Output of a DFT surrogate for materials that may not exist (not simulated directly).

crystal	space group	method	LSPR quality factor −ε′/ε″ (λ = 633 nm)
ZnSm8V9N18	C2/m	ML-r2SCAN	0.03
CoPt4Al	Cm	ML-r2SCAN	0.33